Predictions of a model fitted to DFT for known or invented materials.

compound  symmetry  case  theory  remark  result
NaPd5Ge2  P-3  -  ML-r²SCAN  -  density 8.9 g/cm³
Na2VMnAl2(PO4)2(OH)2F4  P-1  -  ML-r2SCAN+U  -  largest sphere-integrated spin magnetic moment 3.8 μB
LiAt2AuO6  C2  -  ML-HSE  -  refractive index (RI) 2.2
Ag6AlFe2Ge5  R-3  -  ML-r²SCAN  -  L* 82
BaGaLaZn  F-43m  -  ML-r²SCAN  -  T_Debye 210 K
CaO5Se8  F-43m  -  ML-r²SCAN  -  vl 3.0 km/s
CrPuZn4(100) surface  Pbam  -  ML-r²SCAN  -  mean tensile surface stress (τ11 + τ22)/2 0.8 N/m
As6Bi3Ga5ReSb3  P-3  -  ML-r²SCAN  -  DOS(EF) 0.15 per eV per atom
GaI4Sc  C2/m  -  ML-r2SCAN + SOC  -  CB spin-splitting coefficient α 0.000 eV Å
C2CaO6Rb2  R-3m  -  ML-r2SCAN shifted to the HSE06 gap  -  Vd 67
B18Hf4Zr5  P6/mmm  -  ML-r²SCAN  -  square root of the mean-square Fermi velocity 8 ×10⁵ m/s
GeMoV2  P42/mmc  -  ML-r²SCAN  -  figure of merit ρλ along the optimal transport axis 22 ×10⁻¹⁶ Ω m²
AsSc4Se2Te  P2/m  -  ML-r2SCAN+rVV10  -  real part of the dielectric function at 633 nm 2
AlBaNaO6W  P42/mmc  -  ML-r2SCAN + SOC  -  spin-splitting parameter α of the valence band 0.000 eV Å
B5Ba3Fe8O21  P1  -  ML-r2SCAN+U  -  density 4.9 g/cm³
Sb2O(SeO4)2  P41212  -  ML-r²SCAN  -  maximum shear piezoelectric coefficient d 7 pC/N
Nb5P13  Cmmm  -  ML-r²SCAN  -  incompressibility K 146 GPa
Bi8F6O14P2TeZn  P21  -  ML-r2SCAN shifted to the HSE06 gap  -  refractive index at 589 nm 2.1
Ca2Ir2Rh  Immm  -  ML-r²SCAN  -  largest principal plasma frequency 6.8 eV
AgCoGeTe4Zn  P-1  -  ML-r2SCAN+rVV10  -  second-order elastic constant C13 29 GPa
AuRhTe2  R-3m  at 300 K  ML-r²SCAN  -  median phonon mean free path for heat conduction 60 nm
Ca2Co3Mg  R-3m  -  ML-r²SCAN  -  N(EF) with SOC 0.48 per eV per atom
B6Ca23Ga2Pb  P21/c  -  ML-r²SCAN  -  ⟨ε2^inter⟩ (800–2500 nm) 32
Co9Hf2La  R-3m  -  ML-r²SCAN  -  cohesive energy with SOC 4.9 eV atom⁻¹
amorphous Sn60Sb25Mg15 oxide  -  -  ML-r2SCAN with HSE06's shift  a learned potential made the glass; this method failed a lab check  refractive index at 633 nm 2.02
HoGa2  Imma  -  ML-r²SCAN  -  reflectance (λ = 650 nm) 50 %
Ac3Cu2Si4Ge2  I4/mmm  -  ML-r²SCAN  -  vl 4.6 km/s
CuLa4Zn3  P4/mmm  -  ML-r²SCAN  -  second-order elastic constant C66 31 GPa
Mo4Si4W3  I4/mmm  -  ML-r²SCAN  -  cohesive energy with SOC 6.1 eV atom⁻¹
AlLi2Mo4O16Rb3  I-42d  -  ML-r²SCAN  -  vibrational Helmholtz energy A_vib at 298 K 27 meV atom⁻¹
HgIn2Te2Se2  P1  -  ML-r2SCAN + SOC  -  spin-splitting energy ΔE (CB) 8 meV
Cu2O2S2SiZn  C2  -  ML-r²SCAN  -  ωLO,max at Γ 911 1/cm